Machine-learning estimates, not calculations

1. monoclinic Co2Al9(001)/cubic ruthenium aluminide (110) interface: ML-estimated r2SCAN+rVV10 work of separation per unit area 4.25 J/m2
2. orthorhombic Nb2B3(010)/cubic zinc sulfide (110) interface: ML-estimated r2SCAN+rVV10 (remark: this method failed a lab check: work of separation) work of separation per unit area 2.18 J/m2